Surrogate-model predictions

Formula  Case  Functional  Remark  Ε(-1/-2) above the valence band maximum [eV]
monoclinic HfO2  Cu on the Hf sublattice in the first coordination shell of Zr occupying one Hf site  estimated HSE06  shallow levels aren't counted  1.98